Output of a DFT surrogate for possibly hypothetical materials:

Q: What does an ML model of a dielectric-dependent hybrid+SOC give for the SrSnₓGe₁₋ₓO₃ (x = 0.75)/KTaₓNb₁₋ₓO₃ (x = 0.25) interface, strained to SrSnO₃ (001) (remark: this method failed a lab check)?
A: The conduction band offset (KTa₀.₂₅Nb₀.₇₅O₃ relative to SrSn₀.₇₅Ge₀.₂₅O₃) is -0.36 eV.

Task: estimate the ML-r2SCAN+rVV10 result for glassy W0.69Si0.31OxNy (N/(N+O) = 0.45) (remark: a learned potential made the glass).
Answer: material density 6.84 g/cc